Machine-learning estimates, not calculations

Pnma IrGe(101)/Im-3m Nb(110)
functional: surrogate r²SCAN+rVV10
separation work: 4.5 J/m^2

Cmcm CaAg(010) on Pm-3m VTc(110)
functional: surrogate r²SCAN+rVV10
separation work: 2.2 J/m^2

P-4m2 Ga2AsP(100) [zincblende (110)] on F-43m AlSb(110)
functional: surrogate r²SCAN+rVV10
separation work: 0.9 J/m^2

P6/mmm TaB2(10-11) on F-43m CdSe(111)A
functional: surrogate r²SCAN+rVV10
remark: this method failed a lab check: work of separation
separation work: 0.9 J/m^2

Fd-3m LaRu2(110)/Fm-3m CaF2(110)
functional: surrogate r²SCAN+rVV10
remark: this method failed a lab check: work of separation
separation work: 1 J/m^2

P-3m1 NiTe2(0001)/Pnma YAlO3(110)
functional: surrogate r²SCAN+rVV10
remark: this method failed a lab check: work of separation
separation work: 0.4 J/m^2

P2/c LuTaO4(010)/R-3m BaNiF6(10-10)
functional: surrogate r²SCAN+rVV10
separation work: 0.7 J/m^2

I-4 Zr3Te(110)/P63/mmc MoS2(0001)
functional: surrogate r²SCAN+rVV10
remark: this method failed a lab check: work of separation
separation work: 2.2 J/m^2

P6/mmm ThIr5(0001)/P63mc CdBr2(0001)
functional: surrogate r²SCAN+rVV10
remark: this method failed a lab check: work of separation
separation work: 0.6 J/m^2

I4/mcm Cr5B3(112) on P63/mmc Tc(10-11)
functional: surrogate r²SCAN+rVV10
separation work: 5.8 J/m^2

P63/mmc Ti(0001)/Pm-3n Mo3Ge(110)
functional: surrogate r²SCAN+rVV10
separation work: 5.4 J/m^2

Pm-3m LaPd3(100) on I4/mmm PbF4(001)
functional: surrogate r²SCAN+rVV10
remark: this method failed a lab check: work of separation
separation work: 6.6 J/m^2

P21/m ZrTe3(001)/P6422 TaSi2(10-10)
functional: surrogate r²SCAN+rVV10
separation work: 1.4 J/m^2

Pnma Cr3C(001) on P63/mmc Zr2InN(10-10)
functional: surrogate r²SCAN+rVV10
separation work: 3 J/m^2

I41md NbP(101)/P63/mmc InGaO3(10-10)
functional: surrogate r²SCAN+rVV10
remark: this method failed a lab check: work of separation
separation work: 1.8 J/m^2

C2/m TaSb2(10-1)/Im-3m Li(100)
functional: surrogate r²SCAN+rVV10
separation work: 1.8 J/m^2